# Learned estimates of DFT results for known or invented materials

We ran ML-r²SCAN+rVV10 on double-layer TiISe (remark: this method failed a lab check) and found that its work of adhesion (Wad) is 0.258 J/m². We ran ML-r²SCAN on the Al(Ga) alloy at 550 K and found that its ΔG_seg (bulk → GB) is -0.23 eV. When the (311) surface of TiTeO4 (space group C2/m, no. 12) is calculated with ML-r²SCAN+rVV10, the surface formation energy is 0.63 J/m². We ran ML-r²SCAN on Al2HgP2S (space group Cmc21, no. 36) (temperature: 300) and found that its direction-averaged phonon thermal conductivity of the isotopically pure crystal at room temperature from the Boltzmann transport equation with r2SCAN is 3.9 W m-1 K-1. We ran ML-r²SCAN on crystalline PtWRu2 on amorphous HfO2 (remark: a learned potential made the glass) and found that its W_sep (unrelaxed) is 2.19 J/m². When CuGeSiO5 (space group P-62c, no. 190) is calculated with ML-r²SCAN, the ΔHf is -1.92 eV per atom. We ran ML-r²SCAN on Nb3HfS2 (space group Pmma, no. 51) and found that its ΔHf is -0.88 eV per atom. We ran ML-r²SCAN on GaZn2Sc2 (space group Immm, no. 71) and found that its predicted band gap is 0.00 eV. When the InAs–In0.875Al0.125As0.125P0.875 heterointerface, (001) orientation, at the in-plane lattice constant of InAs0.625P0.375 is calculated with ML-HSE06 + SOC (remark: this method failed a lab check), the valence band lineup (first layer measured from the second layer) is 0.35 eV. We ran ML-r²SCAN+rVV10 on double-layer CdBr2 (remark: this method failed a lab check) and found that its work of adhesion (Wad) is 0.185 J/m². When a native Pd interstitial in PdHf2S6 (space group C2/m, no. 12) (defect formation energy minimized over growth conditions) is calculated with ML-r²SCAN+rVV10 with HSE06 band edges (remark: further charges may be stable), the formation energy (EF = Eg/2) is 0.36 eV. We ran ML-r²SCAN on TaBiO4 (space group R3m, no. 160) (calculated at 300 K) and found that its isotopically pure κph is 2.47 W m-1 K-1. When the neutral O vacancy in NaNbP2O8 (space group R-3, no. 148) (O-rich regime) is calculated with ML-r²SCAN, the E_form is 4.26 eV. We ran ML-r²SCAN+rVV10 with HSE06 band edges on Ga on Sr's site in Ba3Sr3Sb2N2 (space group P63/mmc) (remark: further charges may be stable) and found that its E(+/0) - E_VBM is 0.92 eV. When MnFe9B2PW (space group I4/mcm, no. 140) is calculated with ML-PBEsol + SOC, the room-temperature resistivity is 64 μΩ cm. We ran ML-r²SCAN+rVV10 on the (100) surface of CdCu2Si2P4 (space group I-4, no. 82) and found that its surface formation energy is 1.09 J/m².